Surrogate-model predictions for possibly hypothetical materials.

InNiPtGe<sub>2</sub> (#119); ML-DFT-r2SCAN; formation energy from the elements -0.3 eV/atom
Na<sub>5</sub>Ge<sub>3</sub>O<sub>11</sub> (#2); ML-DFT-r2SCAN; static dielectric constant κ 7
La<sub>3</sub>Pd<sub>4</sub>Sb<sub>2</sub> (#12); ML-DFT-r2SCAN; estimated energy band gap 0.0 eV
CaNbO2N (P21/c); ML-DFT-r2SCAN; electronic part of the relative permittivity (ε<sub>el</sub>) 7.4